Estimates, from a fitted model

# ML-estimated thermal conductivity k [W/(cm K)]; ML-estimated melting temperature [kelvin]; ML-estimated bulk modulus [GPa]; ML-estimated atomic volume [Å³]
Ca$_{4.86}$Nd$_{0.14}$P$_3$O$_{12}$F is 0.0203, 1939, 100, 12.52
VMo2Te4 is 0.0231, 1254, 45, 23.4
Ca3.78Tb0.22Bi3 is 0.0076, 1543, 41, 31.7
Li$_{0.94}$Ag$_{0.06}$InSe$_2$ is 0.0306, 1166, 36, 25.5
DyBiS$_2$O is 0.0190, 1501, 73, 21.1
CuCo$_{0.59}$Sn$_{1.41}$S$_4$ is 0.0103, 1057, 67, 19.59
YOBiSe$_2$ is 0.0150, 1435, 65, 23.0
Be$_{0.22}$Cd$_{0.78}$Te is 0.0192, 1229, 46, 30.6